A fitted model's guesses for known or invented materials

ML-HSE06 run on cesium magnesium cadmium arsenide (CsMg2Cd2As3) (R-3m, rhombohedral) finished: estimated band gap = 0.9 eV
ML-HSE06 run on Cu16S17 (C2) finished: estimated band gap = 0.0 eV
ML-HSE06 run on Ba2P2S6 (C2/m) finished: estimated band gap = 3.8 eV
ML-HSE06 run on La3GdY3InO11 (Pm, monoclinic) finished: estimated band gap = 2.6 eV
ML-HSE06 run on copper nickel tin sulfide (Cu6NiSnS8) (F-43m, cubic) finished: estimated band gap = 0.0 eV
ML-HSE06 run on Ba2Sr7Y7Ir8O48 (P312, trigonal) finished: estimated band gap = 0.2 eV
ML-HSE06 run on titanium iridium sulfide (Ti4IrS8) (C2/m, monoclinic) finished: estimated band gap = 0.0 eV
ML-HSE06 run on Li12MgZnSn4 (P63) finished: estimated band gap = 0.2 eV
ML-HSE06 run on YAs3S6 (Pnnm, orthorhombic) finished: estimated band gap = 1.5 eV
ML-HSE06 run on Ti3Bi4RhW4O24 (I-4, tetragonal) finished: estimated band gap = 1.4 eV
ML-HSE06 run on potassium calcium iron chloride (KCaFeCl6) (C2/c, monoclinic) finished: estimated band gap = 3.2 eV
ML-HSE06 run on MgSeO4 (Pnma) finished: estimated band gap = 5.6 eV
ML-HSE06 run on cesium rubidium vanadium fluoride (CsRb2V3F12) (R-3m, rhombohedral) finished: estimated band gap = 3.2 eV
ML-HSE06 run on tin telluride (Sn3Te4) (Cmmm, orthorhombic) finished: estimated band gap = 0.0 eV
ML-HSE06 run on Cs2PdBr2Cl2 (Cmmm, orthorhombic) finished: estimated band gap = 2.9 eV
ML-HSE06 run on barium scandium zirconium oxide (Ba2ScZrO6) (Fm-3m, cubic) finished: estimated band gap = 0.0 eV
ML-HSE06 run on CsSmGeS4 (P212121, orthorhombic) (remark: 4f levels left out) finished: estimated band gap = 3.5 eV
ML-HSE06 run on nickel tin oxide (Ni15SnO24) (R-3, rhombohedral) finished: estimated band gap = 0.3 eV
ML-DD-r2SCANH with spin-orbit coupling run on KCuSnTe2 (Pnma) finished: estimated band gap = 1.0 eV
ML-GW (G0W0@HSE06) run on Ta4SbMoAs7 (C2/m) finished: estimated band gap = 0.1 eV
ML-HSE06 run on AuAsAt (P-1, triclinic) finished: estimated band gap = 0.8 eV
ML-HSE06 run on lead iron tungsten oxide (Pb2FeWO8) (I-4, tetragonal) finished: estimated band gap = 0.1 eV
ML-HSE06 run on potassium mercury tin bromide (KHgSnBr5) (C2/c, monoclinic) finished: estimated band gap = 2.1 eV
ML-HSE06 run on zirconium copper tin oxide (Zr3CuSn3O) (Fm-3m, cubic) finished: estimated band gap = 0.0 eV